Within ML-HSE06, the (010) surface of Ca3Fe4Pa6O24 [P-1] (from the bulk band edges) is found to have an ionization energy of 6.83 eV. Within ML-r²SCAN+U, a (001) slab of CdNiO$_3$ [No. 62] (from the bulk band edges) is found to have an ionization energy of 6.44 eV. A (011) slab of SrYBS$_4$ [No. 63] (from the bulk band edges) was studied in ML-HSE06, where its ionization energy equals 6.17 eV. Within ML-HSE06, a (112) slab of Ag$_5$(AsO$_4$)Te [No. 129] (from the bulk band edges) is found to have an ionization energy of 5.61 eV. A (001) slab of KTiF$_4$ [No. 129] (from the bulk band edges) was studied in ML-HSE06, where its ionization energy equals 3.83 eV. A (310) slab of Ba$_5$TeS$_4$ [No. 5] (from the bulk band edges) was studied in ML-r²SCAN+rVV10, where its ionization energy equals 4.47 eV. A (001) slab of Ba$_5$Sn$_2$Te$_2$ [No. 64] (from the bulk band edges) was studied in ML-r²SCAN+rVV10, where its ionization energy equals 2.51 eV. Within ML-r²SCAN, the (22-1) surface of LuAg(CO3)2 [C2/c] (from the bulk band edges) is found to have an ionization energy of 6.81 eV. Within ML-r²SCAN, a (110) slab of BeHgSi$_2$As$_4$ [No. 82] (from the bulk band edges) is found to have an ionization energy of 5.17 eV. A (10$\bar{1}$0) slab of H$_2$SiCO [No. 189] (from the bulk band edges) was studied in ML-HSE06, where its ionization energy equals 6.31 eV. Within ML-r²SCAN+rVV10, a (10$\bar{4}$) slab of Tl$_3$BiBr$_6$ [No. 14] (from the bulk band edges) is found to have an ionization energy of 6.33 eV. A (101) slab of W$_2$SO$_6$ [No. 18] (from the bulk band edges) was studied in ML-HSE06, where its ionization energy equals 6.54 eV. Within ML-r²SCAN, a (100) slab of CdZnSe$_2$ [No. 26] (from the bulk band edges) is found to have an ionization energy of 5.90 eV. A (20$\bar{1}$) slab of Sr$_2$Sb$_2$Se$_2$S$_3$ [No. 12] (from the bulk band edges) was studied in ML-HSE06, where its ionization energy equals 5.01 eV. Within ML-HSE06, a (10$\bar{1}$) slab of RbCr$_3$O$_8$ [No. 12] (from the bulk band edges) is found to have an ionization energy of 8.19 eV. Within ML-r²SCAN, a (01$\bar{1}$5) slab of Li$_4$CaBi$_2$ [No. 166] (from the bulk band edges) is found to have an ionization energy of 3.51 eV.